Approximate values from a learned model for possibly hypothetical materials (not calculations).

According to ML-r²SCAN, quasi-harmonic to first order, Li5Ta7Si2Pd7 (No. 26) has a direction-averaged linear expansion coefficient αL(300 K) computed with the r2SCAN functional of 9.4 ×10⁻⁶ K⁻¹.
At the ML-r²SCAN+rVV10 level, amorphous titanium gallium silicon oxide (Ga/(Ti+Ga+Si) = 0.25, Si/(Ti+Ga+Si) = 0.09) (remark: a learned potential made the glass) shows an elastic modulus (E) of 112 GPa.
According to ML-r²SCAN, amorphous SiO2/HfO2 with an oxide layer of 50% Ga and 50% V (remark: a learned potential made the glass; this method failed a lab check; the HfO2 is largely crystalline) has a ΔVT of -0.018 V.
At the ML-r²SCAN level, a film of SrNb on amorphous ZrO2 (remark: a learned potential made the glass) shows an unrelaxed work of separation of 2.93 J/m^2.
According to ML-r²SCAN+rVV10 on a learned potential's paths, V_Si migration in Nb2SiS (No. 25) (path: the easiest) has an activation energy for migration of 1.69 eV.
According to ML-r²SCAN+rVV10, CsSnBrF2 (No. 8) has a ΔHf of -2.28 eV per atom.
According to ML-r²SCAN, Fe–Ta–Co glass (67 at.% Fe, 19 at.% Ta and 14 at.% Co) (remark: a learned potential made the glass; the modulus is about 15% above a fully relaxed glass's) has an elastic modulus (E) of 157 GPa.
At the ML-r²SCAN+rVV10 level, a (211)-oriented AgAu5Se3 surface (No. 123) shows a work function of 5.30 eV.